Approximate values from a learned model for known or invented materials

solid solution of oxygen in gold at a temperature of 700 K by ML-r²SCAN -> GB segregation free energy -0.36 eV
SnMo6Te6 (space group C2/m), (011) surface by ML-r2SCAN+rVV10 -> work function Φ 4.80 eV
Ga2S3 (space group P321), interstitial S by ML-r2SCAN with HSE06 band edges (remark: further charges may be stable) -> acceptor ionization energy (0/−) 2.00 eV
C7H5F2NO (space group Cc, no. 9) by ML-r2SCAN+rVV10 -> heat of formation -0.40 eV per atom
Nd6Mg3GeSe14 (space group P3), (0001) surface, from the bulk band edges by ML-HSE06 (remark: 4f levels left out) -> E_vac − E_VBM 5.79 eV
Mg5TeSe3S (space group P3m1, no. 156) by ML-r²SCAN -> hole effective mass 0.89 m0
PdSb2 on c-BN(110) by ML-r2SCAN with HSE06 band edges (remark: this method failed a lab check) -> n-SBH 2.52 eV
praseodymium iron germanide Pr3Fe2Ge7 (space group Cmmm, no. 65) by ML-r²SCAN -> G 46.8 GPa